Approximate values: calculated results with some random noise added.

The association energy for Li_Ga^{×} + N_O^{••} ⇌ (Li_Ga-N_O)^{••} (energy released on pairing) for the complex formed by a substitutional Li impurity at the Ga site and a substitutional N impurity at the O site in monoclinic gallium(III) oxide, according to approximate r²SCAN, is about 2.77 eV.
The approximate r²SCAN prediction for the energy of the highest-lying transition state in which the impurity atom moves of N migration by the vacancy mechanism in SiC (F-43m, 3C, on C's site, paired with a vacancy of C, charge +2, unpaired electrons: 1) is about 4.59 eV.
Note that the approximate r2SCAN (VASP, relaxed) energy of segregation from the bulk for a-Ti0.50Si0.50/Si (wide contact sample 1, dopant: Se_Si, plane 5, site 8, NN: 4 Si) is about -0.27 eV.
Question: For PtSe2 on HfS2 (remark: this method failed a lab check: barrier for holes), what is the valence band offset ΔEv (positive if lower in PtSe2) in approximate r2SCAN+rVV10 with HSE06 band edges? Answer: -0.6 eV.
Our approximate HSE06 estimate of the association energy for EF = Ev + Eg/2 (energy released on pairing) for the complex formed by Ge on a lattice site and In on a lattice site in silicon is -0.42 eV.
The approximate HSE06 functional places the association energy for n-type limit, EF = Ec (energy released on pairing) for the complex formed by a substitutional O impurity at the As site and an Al monovacancy in aluminum arsenide (remark: v_Al can rearrange into a lower defect) at 1.2 eV.
Approximate r²SCAN puts the diffusional activation energy for Ge migration by the vacancy mechanism in W (Im-3m, bcc, on W's site, paired with a vacancy of W) at about 5.6 eV.
The approximate r²SCAN number for the interfacial segregation energy (Ge bulk reference) of Si0.5Ge0.5 on Ge(001) with a substitutional Mg impurity (Ge or Si site) at the interface (1.55×10¹⁴ per cm²) (remark: the alloy is an ordered stand-in) is about -0.03 eV.
For reference, the approximate HSE06 association energy for neutral defects (energy released on pairing) for the complex formed by a substitutional O impurity at the P site and a H interstitial in gallium(III) phosphide is 2.5 eV.
Note that the approximate r²SCAN binding energy between a solute atom and a vacancy (positive if favourable) for V_Ru-mediated Pd_Ru diffusion in ruthenium metal is about 0.28 eV.
Note on Be on Ga's site next to N on O's site in β-Ga2O3 (C2/m): association energy for Be_Ga′ + N_O′ ⇌ (Be_Ga-N_O)′′ (energy released on pairing) with approximate PBE0 is about -0.60 eV.
Modelling the complex formed by a monovacancy and an O interstitial in silicon with approximate HSE06, one finds that the (+/0) donor level above the valence band is 0.14 eV.
In the approximate r2SCAN+rVV10 with HSE06 band edges description of 1L-ZnPS3/1L-InSe, the conduction band offset ΔEc (positive if lower in InSe) is about 0.46 eV.
We report the approximate r²SCAN energy of segregation to the interface from within GaN for P incorporated on the N sublattice at the In0.25Ga0.75N-on-GaN(0001) interface (0.71×10¹⁴ per cm²) as -0.5 eV.
Going by approximate r²SCAN, the energy of an interstitial in bulk GaSb relative to the main interface site for an interstitial copper atom at the interface of InAs grown on (001)-oriented GaSb (1.33×10¹⁴ per cm²) should be 0.11 eV.
Method: approximate r2SCAN (VASP, relaxed); property: energy of segregation from the bulk; structure: B for Si in plane 2 (site 1, with 4 Si as neighbours) at a contact of amorphous Ti0.50(Si,Ge)0.50 on Si0.5Ge0.5, sample 3; value: -0.2 eV.
Applied to a substitutional Se impurity (Ge or Si site) at the Si0.75Ge0.25-on-Si(110) interface (1.19×10¹⁴ per cm²) (remark: the alloy is an ordered stand-in), approximate r²SCAN gives the interfacial segregation energy (Si bulk reference) as -0.11 eV.
